formula & method & remark & electron barrier from the first layer into the second [eV] \\
\hline
YLuO3/KTaO3 on LaGa0.25Sc0.75O3(001) & an ML model of a dielectric-dependent hybrid+SOC & this method failed a lab check & -2.97 \\
β-Ga$_{1.5}$In$_{0.5}$O$_3$/β-Ga$_{0.75}$Al$_{1.25}$O$_3$ heterostructure on β-Al$_{1.25}$In$_{0.5}$Ga$_{0.25}$O$_3$(010) & an ML model of a dielectric-dependent hybrid+SOC & this method failed a lab check & 1.73 \\
β-Al1.25Ga0.75O3/β-Al1.25In0.25Ga0.5O3 on β-Ga2O3(001) & an ML model of a dielectric-dependent hybrid+SOC & this method failed a lab check & -0.43 \\
BiIn$_{0.5}$Sc$_{0.5}$O$_3$/LaLu$_{0.75}$Sc$_{0.25}$O$_3$ heterostructure on LaAl$_{0.5}$Y$_{0.5}$O$_3$(001) & an ML model of a dielectric-dependent hybrid+SOC & this method failed a lab check & 2.51 \\
AgTaO$_3$/Sr$_{0.5}$Ba$_{0.5}$TiO$_3$ heterostructure on Ba$_{0.5}$Pb$_{0.5}$TiO$_3$(001) & an ML model of a dielectric-dependent hybrid+SOC & this method failed a lab check & -0.25 \\
PbTiO$_3$/AgSbO$_3$ heterostructure on LSAT(001) & an ML model of a dielectric-dependent hybrid+SOC & this method failed a lab check & -1.90 \\
KNbO$_3$/AgSbO$_3$ heterostructure on LaAl$_{0.75}$Sc$_{0.25}$O$_3$(001) & an ML model of a dielectric-dependent hybrid+SOC & this method failed a lab check & -1.25 \\
PbHfO$_3$/KTaO$_3$ heterostructure on KNbO$_3$(001) & an ML model of a dielectric-dependent hybrid+SOC & this method failed a lab check & -0.18 \\
LaScO3/Y0.5Bi0.5GaO3 on Sr0.5Pb0.5TiO3(001) & an ML model of a dielectric-dependent hybrid+SOC & this method failed a lab check & -1.15 \\
BaGe$_{0.5}$Ti$_{0.5}$O$_3$/LaLuO$_3$ heterostructure on NdScO$_3$(001) & an ML model of a dielectric-dependent hybrid+SOC & this method failed a lab check & 2.85 \\
SrSnO$_3$/La$_{0.5}$Bi$_{0.5}$In$_{0.5}$Y$_{0.5}$O$_3$ heterostructure on Sr$_{0.5}$Pb$_{0.5}$Hf$_{0.5}$Ti$_{0.5}$O$_3$(001) & an ML model of a dielectric-dependent hybrid+SOC & this method failed a lab check & 1.29 \\
β-In0.25Ga1.75O3/β-Al1.25Ga0.75O3 on β-AlIn0.25Ga0.75O3(001) & an ML model of a dielectric-dependent hybrid+SOC & this method failed a lab check & 1.31 \\